{"formula": "ScCuAl5 intermetallic", "sg": "P4/mmm, No. 123", "case": "(102) slab", "xc": "ML-DFT-r2SCAN", "surface energy [J/m²]": 1.22}
{"formula": "Y4In4Cu8Si3P", "sg": "Imm2, No. 44", "xc": "ML-DFT-r2SCAN", "unscreened plasma frequency [eV]": 3.43}
{"formula": "SrPtAuSn2", "sg": "P21/m", "case": "(013) surface", "xc": "ML-DFT-r2SCAN", "vacuum work function [eV]": 3.88}
{"formula": "technetium in silver at 650 K", "xc": "ML-DFT-r2SCAN", "ΔG_seg (bulk → GB) [eV]": -0.03}
{"formula": "barium iron cobalt germanide Ba2Fe18Co3Ge4", "sg": "P4/mmm, No. 123", "case": "(001) slab", "xc": "ML-DFT-r2SCAN", "nitrogen adsorption energy calculated with the r²SCAN functional [eV]": 0.01}
{"formula": "melt-quenched amorphous S0.35Se0.24Sb0.22Si0.19", "xc": "ML-r²SCAN+rVV10", "remark": "a learned potential made the glass", "E [GPa]": 15.3}
{"formula": "Cr(110)/Ga2O3(010) (β-gallia structure) interface", "xc": "ML-r²SCAN+rVV10", "remark": "this method failed a lab check", "interfacial cleavage energy [J/m²]": 3.08}
{"formula": "Mg2FeTiO6", "sg": "P1", "xc": "ML-r²SCAN+U", "effective mass of electrons [mₑ]": 4.1}